Output of a DFT surrogate (not simulated directly)

We ran ML-HSE06 + spin-orbit coupling on the interface of ZnS0.75Se0.25 with AlP (substrate: Al0.5Ga0.5P(110)) (remark: this method failed a lab check) and found that its electron barrier from the first layer into the second is -0.33 eV.
When In0.125Ga0.875As/Al0.6875Ga0.3125Sb on AlSb(110) is calculated with ML-HSE06 + spin-orbit coupling (remark: this method failed a lab check), the electron barrier from the first layer into the second is 1.53 eV.
When the interface of In0.6875Al0.3125P with Al0.25Ga0.75P (substrate: In0.8125Ga0.1875As(110)) is calculated with ML-HSE06 + spin-orbit coupling (remark: this method failed a lab check), the electron barrier from the first layer into the second is -0.24 eV.
We ran ML-HSE06 + spin-orbit coupling on Hg0.125Mg0.875S0.75Se0.25/Al0.25Ga0.75P on InP(001) (remark: this method failed a lab check) and found that its electron barrier from the first layer into the second is -0.20 eV.
We ran ML-HSE06 + spin-orbit coupling on Al0.0625Ga0.9375As/In0.0625Al0.9375As on GaAs(001) (remark: this method failed a lab check) and found that its electron barrier from the first layer into the second is 0.09 eV.
When Al0.3125Ga0.6875P/GaP on InP(001) is calculated with ML-HSE06 + spin-orbit coupling (remark: this method failed a lab check), the electron barrier from the first layer into the second is -0.03 eV.
When GaN/In0.375Al0.5Ga0.125N on GaN(0001) is calculated with ML-HSE06 + spin-orbit coupling (remark: this method failed a lab check), the electron barrier from the first layer into the second is -0.52 eV.
When InAs0.9375Sb0.0625/ZnSe0.75Te0.25 on GaSb(001) is calculated with ML-HSE06 + spin-orbit coupling (remark: this method failed a lab check), the electron barrier from the first layer into the second is 0.84 eV.
We ran ML-HSE06 + spin-orbit coupling on the interface of In0.5Al0.125Ga0.375As0.6875P0.3125 with In0.6875Al0.25Ga0.0625As0.4375P0.5625 (substrate: GaAs(001)) (remark: this method failed a lab check) and found that its electron barrier from the first layer into the second is 0.12 eV.
When the interface of Ga0.8125Al0.1875P with Cd0.1875Mg0.8125S0.125Se0.875 (substrate: InP(110)) is calculated with ML-HSE06 + spin-orbit coupling (remark: this method failed a lab check), the electron barrier from the first layer into the second is 0.39 eV.
We ran ML-HSE06 + spin-orbit coupling on the interface of ZnSe0.6875Te0.3125 with ZnS0.25Se0.75 (substrate: GaP(001)) (remark: this method failed a lab check) and found that its electron barrier from the first layer into the second is -0.02 eV.
We ran ML-HSE06 + spin-orbit coupling on the interface of In0.8125Al0.1875P with AlAs0.125Sb0.875 (substrate: GaSb(110)) (remark: this method failed a lab check) and found that its electron barrier from the first layer into the second is 0.99 eV.
We ran ML-HSE06 + spin-orbit coupling on In0.625Ga0.375P/Al0.1875Ga0.8125As0.25P0.75 on GaAs(110) (remark: this method failed a lab check) and found that its electron barrier from the first layer into the second is 0.14 eV.
We ran ML-HSE06 + spin-orbit coupling on the interface of GaAs0.25Sb0.75 with AlAs0.9375P0.0625 (substrate: InAs(001)) (remark: this method failed a lab check) and found that its electron barrier from the first layer into the second is 0.09 eV.
We ran ML-HSE06 + spin-orbit coupling on the interface of In0.5Ga0.5As with Al0.6875Ga0.3125As0.75Sb0.25 (substrate: InP(001)) (remark: this method failed a lab check) and found that its electron barrier from the first layer into the second is 0.84 eV.
We ran ML-HSE06 + spin-orbit coupling on the interface of In0.3125Ga0.6875As with Al0.75Ga0.25As0.875P0.125 (substrate: GaAs(001)) (remark: this method failed a lab check) and found that its electron barrier from the first layer into the second is 0.48 eV.
When the interface of InAs with In0.9375Ga0.0625P (substrate: GaAs(001)) is calculated with ML-HSE06 + spin-orbit coupling (remark: this method failed a lab check), the electron barrier from the first layer into the second is 0.48 eV.
We ran ML-HSE06 + spin-orbit coupling on GaAs0.6875Sb0.3125/In0.4375Al0.5625As0.375P0.625 on InP(001) (remark: this method failed a lab check) and found that its electron barrier from the first layer into the second is 0.37 eV.
When the interface of Si0.59375Ge0.40625 with Si (substrate: Si0.71875Ge0.28125(001)) is calculated with ML-HSE06 + spin-orbit coupling (remark: this method failed a lab check), the electron barrier from the first layer into the second is -0.31 eV.
When the interface of In0.5Ga0.5P with In0.25Al0.75P (substrate: Zn0.875Cd0.125Se(001)) is calculated with ML-HSE06 + spin-orbit coupling (remark: this method failed a lab check), the electron barrier from the first layer into the second is -0.18 eV.
We ran ML-HSE06 + spin-orbit coupling on GaAs/Zn0.5625Mg0.4375Se on Zn0.6875Cd0.3125Se(001) (remark: this method failed a lab check) and found that its electron barrier from the first layer into the second is 0.39 eV.
When the interface of Hg0.5Cd0.5S0.625Se0.375 with Zn0.8125Mg0.1875S0.75Te0.25 (substrate: GaSb(001)) is calculated with ML-HSE06 + spin-orbit coupling (remark: this method failed a lab check), the electron barrier from the first layer into the second is 1.22 eV.
We ran ML-HSE06 + spin-orbit coupling on Zn0.4375Mg0.5625Se/In0.75Al0.25P on Al0.5Ga0.5As(001) (remark: this method failed a lab check) and found that its electron barrier from the first layer into the second is -0.08 eV.
We ran ML-HSE06 + spin-orbit coupling on In0.6875Ga0.3125As/MgSe0.8125Te0.1875 on GaSb(110) (remark: this method failed a lab check) and found that its electron barrier from the first layer into the second is 1.39 eV.
We ran ML-HSE06 + spin-orbit coupling on the interface of In0.5625Al0.4375P with AlAs0.0625P0.9375 (substrate: GaAs(001)) (remark: this method failed a lab check) and found that its electron barrier from the first layer into the second is -0.48 eV.
We ran ML-HSE06 + spin-orbit coupling on the interface of Si0.8125Ge0.1875 with In0.75Ga0.25As0.3125P0.6875 (substrate: Ge(001)) (remark: this method failed a lab check) and found that its electron barrier from the first layer into the second is 0.33 eV.
When the interface of Zn0.75Cd0.25S0.5Te0.5 with InAs0.3125P0.6875 (substrate: InP(001)) is calculated with ML-HSE06 + spin-orbit coupling (remark: this method failed a lab check), the electron barrier from the first layer into the second is -0.62 eV.
When the interface of GaAs with Si0.90625Sn0.09375 (substrate: Ge0.875Sn0.125(001)) is calculated with ML-HSE06 + spin-orbit coupling (remark: this method failed a lab check), the electron barrier from the first layer into the second is -0.43 eV.
When Ge/GaAs0.9375P0.0625 on AlAs0.875Sb0.125(001) is calculated with ML-HSE06 + spin-orbit coupling (remark: this method failed a lab check), the electron barrier from the first layer into the second is 0.06 eV.
When the interface of Si0.8125Zn0.1875 with Si0.96875Sn0.03125 (substrate: AlAs0.75P0.25(001)) is calculated with ML-HSE06 + spin-orbit coupling (remark: this method failed a lab check), the electron barrier from the first layer into the second is -0.07 eV.
When InAs0.375P0.625/CdS0.8125Se0.1875 on InP0.75Sb0.25(110) is calculated with ML-HSE06 + spin-orbit coupling (remark: this method failed a lab check), the electron barrier from the first layer into the second is 0.05 eV.
When Si0.59375Ge0.40625/Si on Si0.625Ge0.375(001) is calculated with ML-HSE06 + spin-orbit coupling (remark: this method failed a lab check), the electron barrier from the first layer into the second is -0.35 eV.